Estimated by a model fitted to DFT

[ML-HSE06] ferroelectric orthorhombic HfO₂, Y incorporated on the Hf sublattice adjacent to a Fe interstitial defect (Y_Hf–Feᵢ): binding energy for Y_Hf[1-] + Feᵢ[2+] → (Y_Hf-Feᵢ)[1+] (energy cost of separating the pair) = 0.54 eV
[estimated HSE06] 4H-SiC, Cu incorporated on the Si sublattice adjacent to In incorporated on the C sublattice (Cu_Si–In_C): binding energy for Cu_Si[0] + In_C[1+] → (Cu_Si-In_C)[1+] (energy cost of separating the pair) = 2.76 eV
[ML-estimated HSE06] α-Al₂O₃ (space group R3̄c), Fe incorporated on the Al sublattice adjacent to Fe incorporated on the Al sublattice (Fe_Al–Fe_Al): binding energy for Fe_Al[0] + Fe_Al[1+] → (Fe_Al-Fe_Al)[1+] (energy cost of separating the pair) = 0.25 eV
[surrogate HSE06] ZnO, Pᵢ diffusion, q=-1: migration barrier = 1.13 eV
[estimated r2SCAN] bixbyite In₂O₃, migration of the W_In–V_In pair, q=-3: migration barrier = 2.78 eV
[estimated HSE06] Si, substitutional B dopant adjacent to a vanadium interstitial defect: binding energy for B_Si[1-] + vanadiumᵢ[2+] → (B_Si-vanadiumᵢ)[1+] (energy cost of separating the pair) = 0.96 eV
[estimated HSE06] AlN, Ca incorporated on the Al sublattice adjacent to interstitial N (Ca_Al–Nᵢ): binding energy for neutral pair from neutral constituents (energy cost of separating the pair) = 2.25 eV
[estimated HSE06] GaP, Fe interstitial defect adjacent to an O interstitial defect (Feᵢ–Oᵢ) (remark: shallow levels aren't counted): ε(1+/0) − Ev = 1.14 eV
[ML-predicted HSE06] alpha-quartz SiO₂, Mg incorporated on the Si sublattice adjacent to a Na interstitial defect (Mg_Si–Naᵢ): binding energy for neutral pair from neutral constituents (energy cost of separating the pair) = 6.93 eV
[ML-estimated HSE06] HfSiO4 (space group I41/amd), Cd on Hf's site next to Zn on Hf's site (remark: shallow levels aren't counted): ε(2-/3-) − Ev = 1.83 eV
[surrogate HSE06] rutile TiO₂, C incorporated on the O sublattice adjacent to Ca incorporated on the Ti sublattice (C_O–Ca_Ti): binding energy for neutral pair from neutral constituents (energy cost of separating the pair) = 4.61 eV
[estimated HSE06] rutile GeO2 (space group P42/mnm), Sb on Ge's site next to interstitial Co: binding energy for neutral pair from neutral constituents (energy cost of separating the pair) = -0.15 eV